According to ML-HSE06, CdSeO4 (Cmce) has a predicted bandgap of 3.95 eV.

At the ML-r2SCAN+rVV10 with HSE06 band edges level, RbErO2(0001) (R-3m) with a CaSe(100) (Fm-3m) overlayer (remark: 4f levels left out) shows a valence band offset of CaSe with respect to RbErO2 of -2.16 eV.

According to ML-r2SCAN+rVV10 with HSE06 band edges, CaMg2As2(0001) (P-3m1) with a Sr4As2O(001) (I4/mmm) overlayer has a valence band offset of Sr4As2O with respect to CaMg2As2 of -0.23 eV.

At the ML-r2SCAN+rVV10 level, AlCdGaI3Cl3 (P4/nmm) shows a hole effective mass mh* of 1.30 m₀.

According to ML-HSE06, the (1 0 -2) surface of La4MnSe7 (Pm) (from the bulk band edges) has a VBM depth below vacuum of 5.39 eV.

At the ML-r²SCAN level, RhPdZnSn (I-4m2) shows a plasma frequency of 6.37 eV.

According to ML-r2SCAN on a learned potential's paths, La diffusion via vacancies in La3CeC5 (Pbam) (path: the easiest) has a migration energy of 1.20 eV.

According to ML-r2SCAN and r2SCAN+rVV10, CsBaI3 (Pnma) has an εs of 6.8.

According to ML-HSE06, Na3Ga2TeHS3 (Pc) has a predicted bandgap of 3.65 eV.

At the ML-r2SCAN+rVV10 level, a K2PdCl4(001) (P4/mmm)/CdSe(100) (F-43m) junction (remark: this method failed a lab check) shows a work of separation W_sep of 0.36 J m⁻².

According to ML-HSE06, the (4 0 1) surface of MnNF2 (C2/m) (from the bulk band edges) has a VBM depth below vacuum of 7.09 eV.

According to ML-r²SCAN, Tl in Al at 550 K has a free energy of grain boundary segregation of -0.76 eV.

According to ML-r²SCAN, amorphous Sb52Ge30Se18 (remark: a learned potential made the glass) has a total dielectric constant (electronic + ionic) of 34.9.

At the ML-HSE06 level, Si2C3Cd6 (Fd-3m) shows a predicted bandgap of 0.00 eV.

According to ML-r2SCAN+rVV10 with HSE06 band edges, Pt(001) on ZrO2-ended BaZrO3(001) (cubic perovskite structure) has a barrier height ΦBn of 2.36 eV.

According to ML-r2SCAN+rVV10 with HSE06 band edges, I41/amd Mg2NF(001) on P3221 SiO2(01-11) has a valence band offset of Mg2NF with respect to SiO2 of 3.13 eV.

At the ML-r²SCAN level, the (0 1 1) surface of FeNi3P2 (Ibam) shows a work function of 4.82 eV.

At the ML-r2SCAN with HSE06 band edges level, F on O's site in BaTi2O5 (Pnma) (remark: further charges may be stable) shows a charge-state transition level (0/+1) referenced to the VBM of 3.88 eV.

According to ML-r2SCAN+rVV10 with HSE06 band edges, Im-3m Cr(100) on R-3 CrCl3(0001) (remark: this method failed a lab check) has a barrier height ΦBn of 1.01 eV.

According to ML-r2SCAN+rVV10 with HSE06 band edges, Br on S's site in Zn4(P2S6)3 (C2/m) (remark: further charges may be stable) has a charge-state transition level (-1/0) referenced to the VBM of 1.71 eV.

According to ML-r²SCAN, amorphous Al0.53Si0.47OxNy (N/(N+O) = 0.39) (remark: a learned potential made the glass) has a total dielectric constant (electronic + ionic) of 8.0.

At the ML-r2SCAN+rVV10 with HSE06 band edges level, the 1L-MoS2/TiN(100) interface (remark: this method failed a lab check) shows a barrier height ΦBn of 0.13 eV.

According to ML-r²SCAN, the (101) surface of Rh4In3Ga (P4/mmm) has a work function of 4.47 eV.

According to ML-r2SCAN+rVV10, NH4Au(SCN)2 (C2/c) has a hole effective mass mh* of 1.36 m₀.

At the ML-HSE06 level, Cd on Cu's site in Cu2CdSiTe4 (I-42m) (remark: further charges may be stable) shows a charge-state transition level (0/+1) referenced to the VBM of 1.30 eV.

At the ML-r²SCAN level, Cu8Ge7As14P4 (I-42d) shows a formation energy of -0.05 eV atom⁻¹.

At the ML-r²SCAN level, the (1 1 1) surface of Cu3Ti (Pm-3m) shows a NH3 adsorption energy (r2SCAN) of -1.17 eV.

According to ML-r²SCAN, MnCa2Pt (I4/mmm) has a plasma frequency of 2.65 eV.

According to ML-r2SCAN+rVV10, RbVF6 (P21/c) has a predicted bandgap of 3.35 eV.

At the ML-r²SCAN level, Pb15Zr16WO48 (P1) shows an εs of 46.2.

According to ML-r2SCAN+rVV10, an Ag2SeO4(011) (Fddd)/Ga2AsP(112) (P-4m2) [zincblende (110)] junction (remark: this method failed a lab check) has a work of separation W_sep of 1.16 J m⁻².

At the ML-r2SCAN+rVV10 level, Sr8Zn4Ta3SbO20F4 (P1) shows a predicted bandgap of 3.55 eV.